Estimates, from a fitted model

Columns: ML-estimated band gap [eV]; ML-estimated bulk modulus [GPa]; ML-estimated volume per atom [Å³]
Pb0.9978Sn0.0022S = 0.38 54 26
SrLi2SiS4 = 4.34 47.1 20
CaMnN3 = 1.17 91 12.5
Na2BaSb4O12 = 3.69 121 12.9
TeGe0.97GaSi0.03 = 1.08 34.1 27
RbSnH3S = 3.47 11.6 21
Rb2ZnSe10 = 1.87 17.1 30
Eu0.75Ca0.25O [Fm-3m] = 1.27 106 16.3
Al2GeBi2SO7 = 3.25 72 15.6
In1.1Cu0.63Se2.37 = 0.94 39.2 26
BaSm2Ti3O10 = 3.33 137 12.7
Er2Be2SiO6.9S0.1 = 6.65 177 10.7
LiFeI4O12 = 2.50 47.6 14.1
Er0.4Eu1.6OI2 = 1.73 31.7 29
Cs2RuBr6 = 1.46 11.6 34
NaBi2Te3F = 0.47 29.5 29
CdCsAlSe3 = 2.88 20.9 31
KNa3PbS4 = 2.00 21.3 26
CsCeCuO3 = 1.63 62 17.7
Rb2Mn(SeO3)2 = 4.11 43.3 16.5
BiSBr0.52Cl0.48 [Pnma, No. 62] = 1.85 29.0 26
Hg0.8Ba1.2MnAg1.86Se2O2 = 1.04 57 19.8
Nd2GeTe4 = 0.63 47.5 31
RbBiZnSe3 = 1.38 22.4 30
ZrAs2Se6 = 1.19 23.3 25
ScN0.9C0.1 [Fm-3m] = 0.95 210 11.5
K4Bi2CoCl12 = 2.54 19.3 28
ZnCu2Si0.35Sn0.65S4 = 1.83 79 19.3
Cu2Te0.92P0.08 = 1.08 73 18.2
DyBrO0.99Se0.01 = 5.22 47.7 20
Ba2Mg3Be4Si3N10 = 3.87 135 11.4
Cs2NaFeI6 = 1.78 13.0 42